Surrogate-model predictions

| Crystal | System | Theory | Defect-pair binding energy for W_Hf(-3) + W_Hf(-3) → W_Hf–W_Hf(-6) [eV] |
|---|---|---|---|
| polar orthorhombic HfO2 | complex of tungsten on the hafnium site and tungsten in place of one hafnium atom | ML-predicted HSE06 | -0.42 |